Q: What does ML-r2SCAN meta-GGA give for the diamond(111)/PdSi interface?
A: The interface energy is 3.26 J/m2.

Task: estimate the ML-r²SCAN with HSE06's shift result for amorphous ZrSnBSe (atomic ratio Zr:Sn:B:Se = 41:3:42:14) (remark: a learned potential made the glass; this method failed a lab check).
Answer: estimated Tauc gap energy E_T 2.67 eV

Q: What does an ML model of a dielectric-dependent hybrid with spin–orbit coupling give for BiScO3/LaLuO3 on LaInO3(001) (remark: this method failed a lab check)?
A: The electron barrier from BiScO₃ into LaLuO₃ is 2.92 eV.

Task: estimate the ML-r²SCAN with HSE06 band edges result for a nitrogen-on-oxygen substitution (N_O) in O4 Si1 Zr1 in I4₁/a (growth conditions most conducive to defect formation) (remark: further charges may be stable).
Answer: midgap formation energy 1.78 eV

Q: What does ML-r2SCAN meta-GGA give for amorphous Ga–Sn–Ti–Al–O (12.9 at.% Ga, 11.1 at.% Sn, 9.7 at.% Ti, 2.2 at.% Al and 64.2 at.% O) (remark: a learned potential made the glass)?
A: The static k value is 15.2.

Q: What does ML-r²SCAN+rVV10 give for a (100) slab of B5 Li1 O10 Pb2 in P2₁/m?
A: The VBM depth below vacuum is 5.71 eV.

Q: What does ML-r²SCAN+rVV10 with HSE06 band edges give for the Cr₂O₃(0001) [R3̄c]/GeS(100) [Pnma] heterointerface?
A: The hole barrier from Cr₂O₃ into GeS is -1.51 eV.

Task: estimate the ML-r2SCAN meta-GGA result for a (211̄) slab of Zn₃(HCrO₄)(SeO₃)₂·H₂O in P1̄ (from the bulk band edges).
Answer: VBM depth below vacuum 6.48 eV